Machine-learning estimates, not calculations

Crystal & Symmetry & Case & Method & Migration barrier [eV] \\
\hline
HfZrO4 & Pc & As migration by the interstitial mechanism, ordered ferroelectric, charge +1 & ML-predicted DFT-r2SCAN & 1.13 \\